A Se substitutional on Br (SeBr) in orthorhombic KNb$_4$Br$_{11}$ (space group Pmma) was studied in ML-r2SCAN+rVV10 with HSE06 band edges (remark: further charges may be stable), where its acceptor ionization energy (0/−1) equals 0.87 eV.
Within ML-r²SCAN, Ca solute in Ni at 600 K is found to have a free energy of grain boundary segregation of -1.62 eV.
a film of Tl(0001) on PbO(001) (litharge structure) was studied in ML-r2SCAN+rVV10 with HSE06 band edges, where its n-type barrier height equals 0.63 eV.
Within ML-r²SCAN, rhombohedral Ti$_2$MnAl$_3$ (12-32) (space group R-3m) is found to have a work function of 4.10 eV.
NbRuCuSn (space group P212121) was studied in ML-r2SCAN+rVV10, where its elastic shear modulus equals 50 GPa.
orthorhombic Sr$_2$FBi$_2$ (1 1 0) (space group Cmc2$_1$) was studied in ML-r2SCAN+rVV10, where its E$_{surf}$ equals 0.54 J/m^2.
Within ML-r2SCAN+rVV10, amorphous Al50Cu32Ca18 oxide (remark: a learned potential made the glass) is found to have a formation energy E$_f$ of -2.71 eV per atom.
Hf3TlC6N2O (space group P-62m) was studied in ML-r2SCAN+rVV10, where its estimated E$_g$ equals 0.00 eV.
the interface of CdTe$_{0.375}$S$_{0.625}$ with Mg$_{0.4375}$Zn$_{0.5625}$Te (substrate: CdTe(001)) was studied in ML-HSE06+SOC (remark: this method failed a lab check), where its band offset VBM(CdS$_{0.625}$Te$_{0.375}$) − VBM(Zn$_{0.5625}$Mg$_{0.4375}$Te) equals -0.05 eV.
The (001) surface of LiLaScTiO5Cl (space group P4/nmm) was studied in ML-r2SCAN+rVV10, where its E$_{vac}$ − E$_{VBM}$ equals 7.53 eV.
Within ML-r2SCAN+rVV10, the Pd(111)–α-In$_2$Se$_3$ monolayer (octahedral In down) interface is found to have a work of separation without relaxation of 1.64 J/m^2.
Within ML-r²SCAN, monoclinic BaAu$_2$O$_4$ (1 1 0) (space group P2/c) is found to have an E$_{surf}$ of 0.90 J/m^2.